| crystal | theory | remark | result |
|---|---|---|---|
| non-crystalline silicon titanium aluminum oxide (Ti/(Si+Ti+Al) = 0.37, Al/(Si+Ti+Al) = 0.21) | ML-r²SCAN | a learned potential made the glass | predicted gap with tail states 3.06 eV |
| non-crystalline Ge–Si–Te (33 at.% Ge, 19 at.% Si and 48 at.% Te) | ML-HSE | a learned potential made the glass | predicted gap without tail states 1.40 eV |
| non-crystalline Ge–Si–Te–Se (29 at.% Ge, 8 at.% Si, 16 at.% Te and 47 at.% Se) | ML-r2SCAN+D3 | a learned potential made the glass | predicted gap without tail states 1.41 eV |
| non-crystalline aluminum silicon yttrium oxide (Si/(Al+Si+Y) = 0.35, Y/(Al+Si+Y) = 0.28) | ML-r²SCAN | a learned potential made the glass | predicted gap with tail states 4.53 eV |
| non-crystalline Ga–Si–Se (51 at.% Ga, 5 at.% Si and 44 at.% Se) | ML-r2SCAN+D3 | a learned potential made the glass | predicted gap without tail states 1.86 eV |
| non-crystalline aluminum strontium silicon titanium oxide (Sr/(Al+Sr+Si+Ti) = 0.28, Si/(Al+Sr+Si+Ti) = 0.26, Ti/(Al+Sr+Si+Ti) = 0.14) | ML-HSE | a learned potential made the glass | predicted gap with tail states 4.87 eV |
| non-crystalline Ge–Si–Se–S (12 at.% Ge, 5 at.% Si, 24 at.% Se and 59 at.% S) | ML-HSE | a learned potential made the glass | predicted gap without tail states 2.90 eV |
| non-crystalline Ga–Ge–As–Te–S (9 at.% Ga, 20 at.% Ge, 6 at.% As, 25 at.% Te and 40 at.% S) | ML-r2SCAN+D3 | a learned potential made the glass | predicted gap without tail states 1.40 eV |
| amorphous Cu46Si21Y21Ti12 oxide | ML-r²SCAN | a learned potential made the glass | predicted gap with tail states 3.00 eV |
| non-crystalline Ge–Si–S (22 at.% Ge, 31 at.% Si and 47 at.% S) | ML-r2SCAN+D3 | a learned potential made the glass | predicted gap without tail states 1.88 eV |
| amorphous Si71Mg20Ti9 oxide | ML-HSE | a learned potential made the glass | predicted gap with tail states 4.53 eV |
| amorphous Si50Al50 oxynitride with 22% N | ML-r²SCAN | a learned potential made the glass | predicted gap with tail states 3.65 eV |
| amorphous As21Ge22Sb15Te36Se6 | ML-r2SCAN+D3 | a learned potential made the glass | predicted gap without tail states 1.05 eV |
| amorphous Sc51Si31Y18 oxide | ML-HSE | a learned potential made the glass | predicted gap with tail states 5.47 eV |
| amorphous As11Si7S40Te42 | ML-HSE | a learned potential made the glass | predicted gap without tail states 1.70 eV |
| non-crystalline Ge–Si–Se–S (20 at.% Ge, 9 at.% Si, 17 at.% Se and 54 at.% S) | ML-HSE | a learned potential made the glass | predicted gap without tail states 2.96 eV |
| non-crystalline YSiAlON (18 at.% Y, 13.5 at.% Si, 9.4 at.% Al, 40.7 at.% O and 18.3 at.% N) | ML-r²SCAN | a learned potential made the glass | predicted gap with tail states 3.38 eV |
| non-crystalline aluminum magnesium silicon oxide (Mg/(Al+Mg+Si) = 0.37, Si/(Al+Mg+Si) = 0.1) | ML-HSE | a learned potential made the glass | predicted gap with tail states 4.96 eV |
| amorphous Si49Al31Y20 oxynitride with 7% N | ML-r²SCAN | a learned potential made the glass | predicted gap with tail states 4.06 eV |
| amorphous La62Y25Si13 oxide | ML-r²SCAN | a learned potential made the glass | predicted gap with tail states 4.01 eV |
| non-crystalline Ga–Ge–As–Te–Se (9 at.% Ga, 25 at.% Ge, 16 at.% As, 10 at.% Te and 40 at.% Se) | ML-r2SCAN+D3 | a learned potential made the glass | predicted gap without tail states 1.41 eV |
| non-crystalline Ga–Ge–As (16 at.% Ga, 51 at.% Ge and 33 at.% As) | ML-HSE | a learned potential made the glass | predicted gap without tail states 1.72 eV |
| non-crystalline tantalum aluminum lanthanum oxide (Al/(Ta+Al+La) = 0.37, La/(Ta+Al+La) = 0.25) | ML-HSE | a learned potential made the glass | predicted gap with tail states 5.16 eV |
| non-crystalline Te–Se (52 at.% Te and 48 at.% Se) | ML-r2SCAN+D3 | a learned potential made the glass | predicted gap without tail states 0.98 eV |